Values estimated by a neural network for materials that may not exist

ML-HSE06 run on Ge4Sb3AsS12 (space group Cm) finished: estimated bandgap energy = 2.2 eV
ML-HSE06 run on PbV4O9 (space group P4/n) finished: estimated bandgap energy = 3.1 eV
ML-HSE06 run on SrSnBi2As2O9 (space group P-1) finished: estimated bandgap energy = 3.7 eV
ML-HSE06 run on Bi2HgS4 (space group C2/m, No. 12) finished: estimated bandgap energy = 1.8 eV